Surrogate-model predictions

With estimated r²SCAN+rVV10, we obtain for tetragonal NbP(001) on top of hexagonal Zn(0001) a work of separation of 3.18 J/m².

Calculations on tetragonal TiAl(110) on top of rhombohedral Ca2PI(10-14) with estimated r²SCAN+rVV10 (remark: this method failed a lab check: work of separation) yield a work of separation of 0.88 J/m².

With estimated r²SCAN+rVV10, we obtain for rhombohedral MoS2(0001) on top of corundum-type Cr2O3(0001) a work of separation of 0.52 J/m².

Calculations on cubic LaH2(110) on top of TiO2(112) (I41/amd) with estimated r²SCAN+rVV10 (remark: this method failed a lab check: work of separation) yield a work of separation of 1.33 J/m².

Calculations on face-centered cubic Pd(111) on top of rhombohedral BiI3(0001) with estimated r²SCAN+rVV10 (remark: this method failed a lab check: work of separation) yield a work of separation of 1.01 J/m².

With estimated r²SCAN+rVV10, we obtain for body-centered cubic Ta(110) on top of ferroelectric orthorhombic HfO2(110) (remark: this method failed a lab check: work of separation) a work of separation of 2.4 J/m².

With estimated r²SCAN+rVV10, we obtain for hexagonal MoP(0001) on top of tetragonal SnO2(101) (remark: this method failed a lab check: work of separation) a work of separation of 3.76 J/m².

With estimated r²SCAN+rVV10, we obtain for trigonal Sc2C(01-11) on top of tetragonal TaRu(110) a work of separation of 3.5 J/m².

With estimated r²SCAN+rVV10, we obtain for tetragonal NbPd3(112) on top of rhombohedral LaAlO3(0001) (remark: this method failed a lab check: work of separation) a work of separation of 1.59 J/m².

With estimated r²SCAN+rVV10, we obtain for CsCl-type TiRe(111) on top of cubic PrH2(111) a work of separation of 2.83 J/m².

With estimated r²SCAN+rVV10, we obtain for R-3m MoB2(10-11) on Fm-3m NaBr(100) (remark: this method failed a lab check: work of separation) a work of separation of 0.68 J/m².

With estimated r²SCAN+rVV10, we obtain for cubic RuS2(100) on top of cubic KNiF3(100) a work of separation of 0.8 J/m².

With estimated r²SCAN+rVV10, we obtain for P63/mcm Y5Ge3(10-10) on P4/mmm CuAu(110) a work of separation of 2.89 J/m².

With estimated r²SCAN+rVV10, we obtain for hexagonal Zr(10-10) on top of rhombohedral B(01-12) (remark: this method failed a lab check: work of separation) a work of separation of 5.28 J/m².

Calculations on Fm-3m Cs2SnCl6(110) on R-3c LaAlO3(10-14) with estimated r²SCAN+rVV10 yield a work of separation of 0.39 J/m².

With estimated r²SCAN+rVV10, we obtain for Au(111) on B-ended Mo2B(001) (CuAl2 structure) (remark: this method has passed no lab check, and failed one on pairs that react) a work of separation of 2.79 J/m².

Calculations on anti-ThCr2Si2-type Gd2BiO2(103) on top of hexagonal Ti(0001) with estimated r²SCAN+rVV10 yield a work of separation of 2.9 J/m².

Calculations on tetragonal Ta4N5(001) on top of body-centered cubic Ta(110) with estimated r²SCAN+rVV10 yield a work of separation of 3.37 J/m².

With estimated r²SCAN+rVV10, we obtain for Fm-3m NaI(100) on Fm-3m PbS(100) a work of separation of 0.23 J/m².

With estimated r²SCAN+rVV10, we obtain for hexagonal TaB2(10-11) on top of rhombohedral BaSiF6(11-20) (remark: this method failed a lab check: work of separation) a work of separation of 0.37 J/m².

With estimated r²SCAN+rVV10, we obtain for CoAl(110) on YF3(111) (remark: this method failed a lab check: a work of adhesion's change between two substrates) a work of separation of 0.68 J/m².

With estimated r²SCAN+rVV10, we obtain for Pm-3m LaSn3(100) on Pm-3m ZrIr3(100) a work of separation of 3.89 J/m².

Calculations on Cmcm Nb2B3(010) on Fm-3m NaF(100) with estimated r²SCAN+rVV10 (remark: this method failed a lab check: work of separation) yield a work of separation of 1.14 J/m².

With estimated r²SCAN+rVV10, we obtain for zircon-type HfSiO4(110) on top of tetragonal Li2CN2(101) a work of separation of 0.5 J/m².

With estimated r²SCAN+rVV10, we obtain for rhombohedral Al2O3(0001) on top of orthorhombic Ba2PdF6(111) a work of separation of 1.27 J/m².

Calculations on trigonal SiTe2(0001) on top of monoclinic TaTe2(20-1) with estimated r²SCAN+rVV10 yield a work of separation of 0.36 J/m².

With estimated r²SCAN+rVV10, we obtain for Hf(0001) on N-terminated MoN(11−20) (remark: this method has passed no lab check, and failed one on pairs that react) a work of separation of 4.54 J/m².

Calculations on orthorhombic Zr2Se(010) on top of hexagonal Dy(0001) with estimated r²SCAN+rVV10 yield a work of separation of 2.51 J/m².

With estimated r²SCAN+rVV10, we obtain for V(110) on VSi2(0001) (C40 structure) (remark: this method has passed no lab check, and failed one on pairs that react) a work of separation of 5.09 J/m².

Calculations on rhombohedral TiNb3O6(10-11) on top of antifluorite Na2O(110) with estimated r²SCAN+rVV10 yield a work of separation of 2.28 J/m².

Calculations on rhombohedral KLaTe2(01-12) on top of cubic InP(111)A with estimated r²SCAN+rVV10 yield a work of separation of 0.83 J/m².

Calculations on orthorhombic Ti9Se2(010) on top of face-centered cubic Al(111) with estimated r²SCAN+rVV10 yield a work of separation of 2.07 J/m².